These calculated values have been blurred a little, so none is exact.

In the case of crystalline ZrN deposited on a-ZrO$_2$ (remark: a learned potential made the glass), the W$_{sep}$ (unrelaxed) from approximate r2SCAN is about 2.40 J m-2.
We report the approximate r2SCAN E$_{seg}$ (from bulk Si) for O as an interstitial at the interface of Si0.5Ge0.5 on Si(110) (1.19×10¹⁴ per cm²) (remark: the alloy is an ordered stand-in) as -0.23 eV.
For the I4/mcm AgAuF$_4$(110)/P31c Si$_3$N$_4$(10$\bar{1}$0) heterojunction, we find the approximate r2SCAN+rVV10 with HSE06 band edges valence-band offset (AgAuF$_4$ minus Si$_3$N$_4$) to be -0.08 eV.
Going by approximate r2SCAN, the energy barrier for migration along [0 0 1] for Ru migration by the interstitial mechanism in HfO2 (Pca21, polar orthorhombic, charge +2) should be about 3.7 eV.
Evaluating the conduction-band offset (AgNbO$_3$ minus NaNbO$_3$) for the junction between NaNbO$_3$ and AgNbO$_3$, (001) orientation, at the in-plane lattice constant of AgNbO$_3$ (remark: this method failed a lab check: barrier for electrons) with approximate dielectric-dependent hybrid + spin-orbit coupling gives -0.45 eV.
For Fm-3m GeTe(100) on F-43m InSb(100), we find the approximate r2SCAN+rVV10 with HSE06 band edges conduction-band offset (GeTe minus InSb) to be about 1.08 eV.
The approximate r2SCAN+rVV10 with HSE06 band edges data give the conduction-band offset (Mo$_{0.75}$W$_{0.25}$Te$_2$ minus MoSeTe) for a Mo$_x$W$_{1-x}$Te$_2$ (x = 0.75)/MoSeTe van der Waals heterostructure as about -0.16 eV.
Density functional theory with approximate HSE06 (Ansatz, unrelaxed, k points: 2) puts the change in electron Schottky barrier height for S substituting for Si in atomic layer 1 of the interface between amorphous Ti$_{0.50}$Si$_{0.50}$ and Si (site 3, coordinated by 6 Ti and 2 Si, sample 11) at 0.0 eV.
The value we adopt for the approximate HSE06 band offset shift (GaAs − Ge) of sulfur occupying the germanium site at the interface of GaAs grown on (001)-oriented germanium (1.55 × 10¹⁴ atoms per square centimeter) is about 0.5 eV.
